N-site S (S<sub>N</sub>) in Al<sub>7</sub>N<sub>8</sub>Y (Cm, monoclinic) (under the most favorable growth conditions for the defect) was studied in ML-r2SCAN with HSE06 band edges (remark: further charges may be stable), where its defect formation energy at mid-gap equals 0.89 eV.
Al(111) on WC-ended W2C(110) (ζ-Fe2N structure) was studied in ML-r2SCAN+rVV10 (remark: this method failed a lab check), where its W<sub>sep</sub> equals 3.53 J m⁻².
Within ML-r2SCAN, RbSSe<sub>2</sub>Sn (P-1, triclinic) is found to have a predicted band gap of 1.46 eV.
Within ML-r2SCAN, the (311) face of silver (Fm-3m, cubic) is found to have an E<sub>vac</sub> − E<sub>F</sub> of 4.19 eV.